Neural-network predictions (not calculations).

formula	theory	remark	valence band lineup (Si0.03125Ge0.96875 measured from AlAs0.375P0.625) [eV]
Si0.03125Ge0.96875/AlAs0.375P0.625 on Al0.9375Ga0.0625P(110)	ML-HSE06+SOC	this method failed a lab check	1.7